These calculated values have been blurred a little, so none is exact

When an aluminum–tin defect pair (Al(Ga)–Sn(Ga)) in wurtzite gallium(III) nitride is calculated with approximate DFT-HSE06, the association energy (energy cost of separating the pair) for neutral defects is -0.13 eV.